Estimates, from a fitted model

Columns: ML-estimated tensile modulus [GPa]; ML-estimated formation enthalpy [eV atom⁻¹]; ML-estimated Debye characteristic temperature [kelvin]
Be2.7Mg0.3Bi2, 67 0.07 226
Sn3Zr2S7, 48 -1.1 238
La5Ni2Pb0.15Al2.85, 56 -0.48 198
Ni16Mn6In7, 110 -0.24 263
SrLa2O4, 120 -3.5 364
SnP2, 80 -0.13 308
CoHClO4, 49 -0.64 345
Bi2Sr2Te2S3, 54 -1.1 201
Sr8Ga11.2Si34.8, 110 -0.23 385
Br6Ca4O, 36 -2.5 206
TaCa2N3 (space group C2/c), 140 -1.4 389
Rh0.48Fe0.52, 180 -0.18 353